Surrogate-model predictions

{"formula": "cubic Mo3Ga(111) on a bcc molybdenum(111) substrate", "xc": "surrogate r²SCAN+rVV10", "work of separation [J/m²]": 5}
{"formula": "orthorhombic hafnium monosilicide (210) on a tetragonal zirconia(001) substrate", "xc": "surrogate r²SCAN+rVV10", "remark": "this method failed a lab check: work of separation", "work of separation [J/m²]": 1.8}
{"formula": "cubic LaRu2(100) on a tetragonal calcium molybdate (001) substrate", "xc": "surrogate r²SCAN+rVV10", "remark": "this method failed a lab check: work of separation", "work of separation [J/m²]": 1.6}
{"formula": "lithium fluoride (001) (rock salt structure) covered by cerium(001)", "xc": "surrogate r²SCAN+rVV10", "remark": "this method failed a lab check: a work of adhesion's change between two substrates", "work of separation [J/m²]": 0.4}
{"formula": "C15 NdMg2(111) on a cubic iron(II,III) oxide (111) substrate", "xc": "surrogate r²SCAN+rVV10", "work of separation [J/m²]": 3.4}
{"formula": "cubic ScNiSb(100) on a cubic gallium nitride (100) substrate", "xc": "surrogate r²SCAN+rVV10", "work of separation [J/m²]": 3.4}
{"formula": "orthorhombic Nb2B3(010) on a cubic boron phosphide (110) substrate", "xc": "surrogate r²SCAN+rVV10", "remark": "this method failed a lab check: work of separation", "work of separation [J/m²]": 3.4}
{"formula": "O-terminated PtCoO2(0001) (delafossite structure) covered by molybdenum(110)", "xc": "surrogate r²SCAN+rVV10", "remark": "this method has passed no lab check, and failed one on pairs that react", "work of separation [J/m²]": 4.3}